compound  functional  remark  result
P2/c MgWO4(110) on P-3m1 CaMg2As2(0001)  ML-r²SCAN+rVV10 with HSE06 band edges  -  barrier height for holes going from MgWO4 to CaMg2As2 -4.37 eV
GaAs(110) [F-43m] with a CdF2(110) [Fm-3m] overlayer  ML-r²SCAN+rVV10 with HSE06 band edges  -  barrier height for holes going from CdF2 to GaAs -4.77 eV
NdOBr(001) [P4/nmm] with a ZnAs2(100) [P2_1/c] overlayer  ML-r²SCAN+rVV10 with HSE06 band edges  4f levels left out  barrier height for holes going from ZnAs2 to NdOBr 3.24 eV
NaInS2(10-14) [R-3m] with an AlSb(110) [F-43m] overlayer  ML-r²SCAN+rVV10 with HSE06 band edges  -  barrier height for holes going from AlSb to NaInS2 2.04 eV